Read every value below as a machine-learned estimate of what the stated method would give, not as a calculation or measurement. Some random noise has been added.

Within the estimated HSE06 approximation, the binding energy (positive if they attract) (between neutral defects) for Bi on Ge's site next to interstitial Cr in zinc-blende SiGe (F-43m, an ordered alloy) takes the value 0.1 eV.
If estimated HSE06 is used for ML WSe$_{2}$ containing Ta at a site normally held by W and a single S atom replacing Se as nearest neighbours (remark: all defects neutral), the resulting binding energy is about 0.59 eV.
System: an interstitial W atom at the Ge (110) face beneath a layer of PtSi (remark: an idealized interface); functional: estimated r2SCAN; segregation energy (final minus initial energy as the dopant leaves the semiconductor interior for the best interface site): about -3.3 eV.
In the case of W$_{2}$C (111) (ζ-Fe2N structure) coated with Pd (001), with 3.1e14 P atoms per square centimetre at the boundary (remark: this method has passed no lab check, and failed one on pairs that react), the relaxed separation energy per unit area from estimated r²SCAN+rVV10 is about 3.65 J/m².
Estimated r2SCAN predicts the interfacial segregation energy for a single Hf interstitial at the Si (111) face beneath a layer of PdCu$_{3}$ (relaxed from COD 5910109) (remark: an idealized interface) to be about -2.8 eV.
Estimated HSE06 predicts the E_bind (neutral pair from neutral constituents, positive if bound) for a phosphorus–boron defect pair (P_Si–B_i) in zinc-blende SiGe (an ordered alloy) to be 1.59 eV.
Method: estimated HSE06; property: overall binding energy; structure: a dopant-vacancy complex of composition CSn2V in Ge (remark: all defects neutral); value: 1.2 eV.
For the Sr_Ge–H_i center in zinc-blende Si0.5Ge0.5 (F-43m, cubic, chemically ordered alloy), estimated HSE06 gives the pair binding energy for neutral defects (energy released on pairing) as about 2.4 eV.
Based on estimated HSE06, the binding energy (positive if they attract) (between neutral defects) for a pair made of Cr at an interstitial site and a S-on-Si substitution (Cr_i–S_Si) in zinc-blende Si0.5Ge0.5 (F-43m, an ordered alloy) is estimated at 0.95 eV.
Result for an arsenic substitutional neighboring a bismuth substitutional in diamond-cubic Ge (#227), estimated HSE06 level, pairing energy (neutral defects, isolated defects minus complex): about 0.39 eV.
Q: What is the estimated r²SCAN+rVV10 relaxed film-substrate work of separation for Fe (110) on MgSiN$_{2}$ (100) (β-NaFeO2 structure) with 4.7 atoms of C per square nanometre between them (remark: this method failed its lab check)? A: about 2.3 J/m².
Note on Al (001) on NaF (110) (rock salt structure) with O at a coverage of 0.45 ML trapped beneath the film (remark: this method failed a lab check: a work of adhesion's change between two substrates): separation energy per unit area (after relaxation, impurity kept on the side that minimizes the energy) with estimated r²SCAN+rVV10 is 0.9 J/m².
The estimated r2SCAN value of the interfacial segregation energy (energy at the preferred interface site, taking the semiconductor interior as zero) for ZrMo$_{2}$ on Si (001) with a substitutional S atom at the interface (remark: an idealized interface) is -3.03 eV.
